Surrogate-model predictions

Q: What does estimated HSE give for a defect pair of Sr substituting for Al and B substituting for Al in w-aluminium nitride?
A: The binding energy of the complex for neutral defects (isolated defects minus complex) is 1.07 eV.